Properties predicted by machine learning for known or invented materials (not first-principles results).

[ML-r2SCAN+rVV10 with HSE06 band edges] monolayer MoSe2 on WSi2(110) (remark: this method failed a lab check): n-SBH = 0.6 eV
[ML-r2SCAN+rVV10 with HSE06 band edges] 1L BiOBr contacted by PtTe (remark: this method failed a lab check): n-SBH = 0.0 eV
[ML-r2SCAN+rVV10 with HSE06 band edges] 1L WSSe (S side down) contacted by NbSe2 (remark: this method failed a lab check): n-SBH = 1.5 eV
[ML-r2SCAN+rVV10 with HSE06 band edges] monolayer SnSe2 on TiN(100) (remark: this method failed a lab check): n-SBH = 0.0 eV